# Values estimated by a neural network for materials that may not exist (not calculations)

Q: What does ML-r2SCAN+rVV10 give for AlC3N5 (R-3m, no. 166)?
A: The heat of formation is -0.20 eV/atom.